Surrogate-model predictions

estimated HSE06 run on theta-Al2O3, nearest-neighbor C_i–Al_O pair (remark: shallow levels aren't counted) finished: charge-state transition level (+5/+4) referenced to the VBM = 1.01 eV
estimated HSE06 run on low quartz (SiO2), nearest-neighbor Sb_Si–Hf_Si pair (remark: shallow levels aren't counted) finished: charge-state transition level (+1/-1) referenced to the VBM = 4.53 eV